# Learned estimates of DFT results for known or invented materials (not first-principles results)

With ML-hybrid DFT (HSE06), we obtain for Cd2Cu2Si2Ag2Te3S5 [#2] an estimated band gap of 1.6 eV.